Machine-learning estimates, not calculations

Crystal & Functional & Remark & Work of separation [J/m²] \\
\hline
MoC (10-10) [P-6m2]/Mg3NF3 (100) [Pm-3m] & estimated r2SCAN+rVV10 & this method failed a lab check: work of separation & 1.36 \\
Nb3S4 (11-20) [P63/m]/La (111) [Fm-3m] & estimated r2SCAN+rVV10 & - & 2.1 \\
Dy (10-11) [P63/mmc]/PdGe (111) [Pnma] & estimated r2SCAN+rVV10 & - & 3.37 \\
Fm-3m Au(111) on P-3m1 Ho2O2Se(01-11) & estimated r2SCAN+rVV10 & this method failed a lab check: work of separation & 0.91 \\
HfB2 (10-11) [P6/mmm]/TiW (100) [Fd-3m] [bcc (100)] & estimated r2SCAN+rVV10 & - & 4.25 \\
AcOCl (001) [P4/nmm]/RbH (100) [Fm-3m] & estimated r2SCAN+rVV10 & - & 0.2 \\
R32 Ni3Se2(10-11) on C2/m CoGe(110) & estimated r2SCAN+rVV10 & - & 1.84 \\
Hf2Si (101) [I4/mcm]/Ru5Si3 (010) [Pbam] & estimated r2SCAN+rVV10 & - & 4.48 \\